Output of a DFT surrogate for materials that may not exist:

When C8H6S2 (space group P2_1/c) is calculated with ML-r2SCAN+rVV10, the energy separation between the two lowest conduction bands is 0.00 eV. When Ag2HfSe3 (space group C2/m) is calculated with ML-r2SCAN+rVV10, the conduction-band density-of-states effective mass is 1.72 m_0. We ran ML-r2SCAN meta-GGA on Mg4Rh2Nb3 (space group P-3m1) and found that its cohesive energy is 4.37 eV atom⁻¹. When W3TiTe4 (space group Pmm2) is calculated with ML-r2SCAN meta-GGA, the Poisson ratio is 0.245.